rubidium copper phosphide Rb2CuP in P-1 by ML-r2SCAN+rVV10 => widest phonon gap 64 cm-1
stannic sulfite in P21/c by ML-GW (G₀W₀@r2SCAN) => estimated band gap with spin-orbit coupling 5.6 eV
La6AsS5 in C2/m by ML-r2SCAN+rVV10 => interband ε2 (2 eV) 1.5
Ag6SI2O in R3 by ML-r2SCAN+rVV10 shifted to the HSE06 gap => refractive index at long wavelengths 2.6
barium ruthenium niobium oxide Ba2RuNbO6 in Pnma by ML-r2SCAN => mean field temperature 272 K
NaNpF6 in R-3 by ML-r2SCAN shifted to the HSE06 gap => onset of direct absorption at 1 per μm 5.0 eV
Nb5Ru6Au intermetallic in P2/m by ML-r2SCAN => reflectance (633 nm) 60 %
HfCo4V6 intermetallic in I-42m by ML-r2SCAN => reflectance (633 nm) 61 %